These calculated values have been blurred a little, so none is exact

c-Si, indium at a substitutional site complexed with sulfur at a substitutional site / approximate HSE / binding energy (positive if they attract) (In_Si(-1) + S_Si(+1) → In_Si–S_Si(0)): 1.3 eV
alpha-Al2O3, aluminum-site gallium complexed with interstitial hydrogen / approximate HSE / binding energy (positive if they attract) (Ga_Al(0) + H_i(+1) → Ga_Al–H_i(+1)): 0.42 eV
wurtzite GaN [P63mc], nitrogen-site arsenic complexed with gallium-site germanium / approximate HSE / binding energy (positive if they attract) (between neutral defects): 0.33 eV
monoclinic ZrO2, zirconium-site hafnium complexed with interstitial fluorine / approximate HSE (remark: Hf_Zr–F_i can rearrange into a lower defect; the host may rearrange around F_i(0); F_i can rearrange into a lower defect) / binding energy (positive if they attract) (between neutral defects): -0.26 eV
4H-SiC, carbon-site nitrogen complexed with carbon-site nitrogen / approximate HSE (remark: N_C–N_C(+1) may not be converged) / binding energy (positive if they attract) (N_C(+1) + N_C(+1) + e⁻ → N_C–N_C(+1)): -0.32 eV
monoclinic HfO2 [P21/c], hafnium-site niobium complexed with oxygen-site sulfur / approximate HSE (remark: Nb_Hf–S_O(+7) may not be converged; the host may rearrange around S_O(+6); S_O(+6) may not be converged; a level of Nb_Hf–S_O may be missing) / binding energy (positive if they attract) (Nb_Hf(+1) + S_O(+6) → Nb_Hf–S_O(+7)): -1.37 eV
β-Ga2O3, gallium-site hafnium complexed with the oxygen self-interstitial / approximate HSE / binding energy (positive if they attract) (between neutral defects): 1.59 eV